Surrogate-model predictions

| formula | functional | remark | work of separation [J m⁻²] |
|---|---|---|---|
| tantalum carbide (100)/cubic gallium nitride (100) | estimated r2SCAN+rVV10 | this method failed a lab check: work of separation | 3.46 |
| lanthanum oxysulfide (011̄1)/Zr₃GeO₈(101) | estimated r2SCAN+rVV10 | - | 1.07 |
| diplatinum silicide (101)/CuAu(110) | estimated r2SCAN+rVV10 | - | 2.72 |
| fcc cobalt(111)/LaMg₃(110) | estimated r2SCAN+rVV10 | - | 3 |
| Cu₆Sn₅(001)/LaGa₂(0001) | estimated r2SCAN+rVV10 | - | 2.29 |
| Pt₃Si(111̄)/dinickel silicide (001) | estimated r2SCAN+rVV10 | - | 3.73 |
| Ir(111) on ZrC(110) (rock salt structure) | estimated r2SCAN+rVV10 | this method has passed no lab check, and failed one on pairs that react | 4.89 |
| niobium iron antimonide (110)/copper aluminum ditelluride (110) | estimated r2SCAN+rVV10 | - | 2.03 |
| I41/amd YPO4(110) on C2/c BiO2(100) | estimated r2SCAN+rVV10 | - | 0.32 |
| SrIn₂P₂(0001)/rhombohedral indium monoselenide (0001) | estimated r2SCAN+rVV10 | - | 0.69 |
| zirconium disilicide (010)/calcium tungstate (001) | estimated r2SCAN+rVV10 | this method failed a lab check: work of separation | 1.78 |
| Ba₂ZnN₂(001)/MgRh₂O₄(100) | estimated r2SCAN+rVV10 | - | 3.2 |
| potassium nitrate (112̄0)/samarium oxysulfide (0001) | estimated r2SCAN+rVV10 | - | 0.66 |
| iron(100)/platinum(111) | estimated r2SCAN+rVV10 | - | 5.01 |
| PdCoO₂(0001)/dititanium carbide (111) | estimated r2SCAN+rVV10 | - | 6.69 |
| lanthanum monotelluride (100)/trigonal germanium dioxide (011̄1) | estimated r2SCAN+rVV10 | this method failed a lab check: work of separation | 3.19 |
| aluminum diboride (0001)/molybdenum phosphide (101̄1) | estimated r2SCAN+rVV10 | - | 3.6 |
| Mg(0001) on NbN(001) (rock salt structure) | estimated r2SCAN+rVV10 | this method has passed no lab check, and failed one on pairs that react | 1.44 |
| diniobium carbide (100)/c-BN(110) | estimated r2SCAN+rVV10 | this method failed a lab check: work of separation | 2.18 |
| YAg(111)/zinc cyanamide (110) | estimated r2SCAN+rVV10 | this method failed a lab check: work of separation | 1.53 |
| P63/mmc Nb2GaC(0001) on R-3m HgIn(11-20) | estimated r2SCAN+rVV10 | - | 2.91 |
| terbium arsenide (100)/CZTSe(100) | estimated r2SCAN+rVV10 | this method failed a lab check: work of separation | 0.77 |
| titanium aluminide (101)/B-ended scandium diboride (0001) (aluminium diboride structure) | estimated r2SCAN+rVV10 | this method has passed no lab check, and failed one on pairs that react | 5.6 |
| AlB2-type yttrium disilicide (101̄1)/LiGa(111) | estimated r2SCAN+rVV10 | - | 1.17 |